Machine-learning estimates, not calculations

formula  theory  remark  separation work [J/m^2]
Rh(001) on SrF2(110)  ML-predicted r²SCAN+rVV10  this method failed a lab check: a work of adhesion's change between two substrates  0.61